| crystal | space group | system | theory | remark | result |
|---|---|---|---|---|---|
| lithium hafnium telluride (Li2HfTe3) | C2/m | interstitial tellurium (Te_i), in the growth regime where the defect forms most readily | ML-r²SCAN with HSE06 band edges | further charges may be stable | formation energy with Fermi level in mid gap 2.11 eV |
| lead tantalum oxide (Pb5Ta4O15) | P-3m1 | antisite lead on the tantalum sublattice (Pb_Ta), in the growth regime where the defect forms most readily | ML-r²SCAN with HSE06 band edges | further charges may be stable | formation energy with Fermi level in mid gap 0.91 eV |
| barium tin arsenide (BaSnAs2) | I-42d | antisite tin on the barium sublattice (Sn_Ba), in the growth regime where the defect forms most readily | ML-r²SCAN with HSE06 band edges | further charges may be stable | formation energy with Fermi level in mid gap 0.88 eV |
| LaOS | Cmce | bromine substitutional on oxygen (Br_O), in the growth regime where the defect forms most readily | ML-r²SCAN with HSE06 band edges | further charges may be stable | formation energy with Fermi level in mid gap 3.45 eV |
| SrTe2As2 | P-3m1 | antisite strontium on the tellurium sublattice (Sr_Te), in the growth regime where the defect forms most readily | ML-r²SCAN+rVV10 with HSE06 band edges | further charges may be stable | formation energy with Fermi level in mid gap 2.14 eV |
| ordered Ge0.5Si0.5P | R3m | nickel at an interstitial site (Ni_i) | an ML model of the study of a defect (r²SCAN+rVV10, against HSE06's band edges, with one trapped carrier's self-interaction removed) | further charges may be stable | defect's formation energy in mid-gap, under the growth that favours it 1.45 eV |
| strontium zinc oxysulfide (SrZnOS) | P63mc | thallium substitutional on strontium (Tl_Sr) | an ML model of the study of a defect (r²SCAN, against HSE06's band edges, with one trapped carrier's self-interaction removed) | further charges may be stable | defect's formation energy in mid-gap, under the growth that favours it 1.25 eV |
| CuMg2InTe4 | I-42m | interstitial H | an ML model of the study of a defect (r²SCAN+rVV10, against HSE06's band edges) | further charges may be stable | defect's formation energy in mid-gap, under the growth that favours it 1.85 eV |
| Ga3AlN4 | Cm | Hg on Al's site, in the growth that favours it most | ML-r²SCAN with HSE06 band edges | further charges may be stable | formation energy with Fermi level in mid gap 4.22 eV |
| antimony tritelluride (Sb2Te3) | R-3m | aluminum substitutional on antimony (Al_Sb), in the growth regime where the defect forms most readily | ML-r²SCAN+rVV10 with HSE06 band edges | further charges may be stable | formation energy with Fermi level in mid gap 0.13 eV |
| Li3Sc4Ga2Ge6N15 | R3c | antisite lithium on the germanium sublattice (Li_Ge), in the growth regime where the defect forms most readily | ML-r²SCAN with HSE06 band edges | further charges may be stable | formation energy with Fermi level in mid gap 2.82 eV |
| cubic strontium metagermanate | - | vanadium substitutional on germanium | an ML model of the study of a defect (r²SCAN, against HSE06's band edges, with one trapped carrier's self-interaction removed) | further charges may be stable | defect's formation energy in mid-gap, under the growth that favours it -0.71 eV |
| lanthanum bismuth telluride (La4Bi2Te3) | P-3m1 | iron at an interstitial site (Fe_i) | an ML model of the study of a defect (r²SCAN+rVV10, against HSE06's band edges) | further charges may be stable | defect's formation energy in mid-gap, under the growth that favours it 1.64 eV |
| V2O5 | Pmmn | Mo on V's site, in the growth that favours it most | ML-r²SCAN+rVV10 with HSE06 band edges | further charges may be stable | formation energy with Fermi level in mid gap -0.89 eV |
| BeCN2 | I-4m2 | hydrogen at an interstitial site (H_i) | an ML model of the study of a defect (r²SCAN, against HSE06's band edges) | further charges may be stable | defect's formation energy in mid-gap, under the growth that favours it 1.94 eV |
| Ba5Ta4O15 | P-3m1 | Te on O's site, in the growth that favours it most | ML-r²SCAN with HSE06 band edges | further charges may be stable | formation energy with Fermi level in mid gap 2.40 eV |
| BaSr3F8 | Pm-3m | La on Sr's site, in the growth that favours it most | ML-r²SCAN with HSE06 band edges | further charges may be stable | formation energy with Fermi level in mid gap -2.71 eV |
| Bi2Si4O11 | P-1 | interstitial oxygen (O_i), in the growth regime where the defect forms most readily | ML-r²SCAN+rVV10 with HSE06 band edges | further charges may be stable | formation energy with Fermi level in mid gap 1.71 eV |
| InAl3As4 | P-43m | interstitial Al, in the growth that favours it most | ML-r²SCAN+rVV10 with HSE06 band edges | further charges may be stable | formation energy with Fermi level in mid gap 3.46 eV |
| ZnSiAsP | I212121 | antisite arsenic on the phosphorus sublattice (As_P), in the growth regime where the defect forms most readily | ML-r²SCAN with HSE06 band edges | further charges may be stable | formation energy with Fermi level in mid gap -0.02 eV |
| ordered Cd0.5Zn0.5Te | P-4m2 | vanadium substitutional on zinc, in the growth regime where the defect forms most readily | ML-r²SCAN+rVV10 with HSE06 band edges | further charges may be stable | formation energy with Fermi level in mid gap 1.03 eV |
| wurtz-stannite Cu2MgSiS4 | - | phosphorus substitutional on silicon (P_Si), in the growth regime where the defect forms most readily | ML-r²SCAN with HSE06 band edges | further charges may be stable | formation energy with Fermi level in mid gap 1.77 eV |
| ZnInSbTe | Pca21 | indium monovacancy (V_In), in the growth regime where the defect forms most readily | ML-r²SCAN+rVV10 with HSE06 band edges | further charges may be stable | formation energy with Fermi level in mid gap 1.74 eV |
| cadmium iron oxide (CdFe2O4) | Imma | fluorine substitutional on oxygen (F_O), in the growth regime where the defect forms most readily | ML-r²SCAN with HSE06 band edges | further charges may be stable | formation energy with Fermi level in mid gap -0.10 eV |